# Estimates from a network trained on simulations (not first-principles results)

[ML-DFT (r2SCAN)] a-Ge0.49P0.26S0.25 (remark: a learned potential made the glass): static dielectric constant = 20.4